Machine-learning estimates, not calculations

Crystal & Space group & System & Method & Binding energy (positive if they attract) (Sc_Si(+1) + Zr_Si(0) → Sc_Si–Zr_Si(+1)) [eV] \\
\hline
quartz (SiO$_2$) & P3$_2$21 & scandium–zirconium defect pair (Sc$_{Si}$–Zr$_{Si}$) & ML-predicted DFT-HSE06 & 0.67 \\